Approximate values from a learned model (not simulated directly):

1. amorphous Ba63N37: ML-r2SCAN (remark: a learned potential made the glass; the modulus is about 15% above a fully relaxed glass's) Young's modulus 22 GPa
2. glassy Hf–Ni–C (53 at.% Hf, 25 at.% Ni and 22 at.% C): ML-r2SCAN (remark: a learned potential made the glass; the modulus is about 15% above a fully relaxed glass's) Young's modulus 127 GPa
3. Ge–As–Sb–Te glass (25 at.% Ge, 11 at.% As, 5 at.% Sb and 59 at.% Te): ML-r2SCAN+rVV10 (remark: a learned potential made the glass) Young's modulus 22 GPa
4. glassy Fe–Co–Sc–P (62 at.% Fe, 22 at.% Co, 8 at.% Sc and 8 at.% P): ML-r2SCAN (remark: a learned potential made the glass; the modulus is about 15% above a fully relaxed glass's) Young's modulus 135 GPa